- Ag2Zr2GeSiN2 [P-4m2]: ML-DFT-r2SCAN rms electron group velocity at E_F 6.51 ×10⁵ m/s
- Zn8Y [I4/mmm]: ML-DFT-r2SCAN ρλ along the worst axis 16.2 ×10⁻¹⁶ Ω m²
- ReNaO2F4 [Cm]: ML-r2SCAN+rVV10 shifted to the HSE06 gap estimated onset energy in excess of the band gap E_g 0.044 eV
- Hf3Sc3SN4O [P63/mmc]: ML-DFT-r2SCAN reflectivity at 633 nm 63.9 %